Estimates, from a fitted model

Columns: ML-estimated thermal conductivity [W/(m K)]; ML-estimated Vickers hardness H_V [GPa]
BeSnAs2 11.1 6.0
Hf3Fe3Sb4 4.33 5.6
CeRu4N12 13.2 14
DyEr2LuGe4O14 3.01 8
CdCo2Se4 2.29 3.1
Y0.07Zr0.93O1.926 3.90 12
TiCo0.2275C0.6825 17.5 11
TaI4 0.85 1.0